{"compound": "La₂Mg₈Cu₂Sn₂Au₃", "space_group": "P321, #150", "method": "ML-r²SCAN", "states at Fermi level [per eV per atom]": 0.37}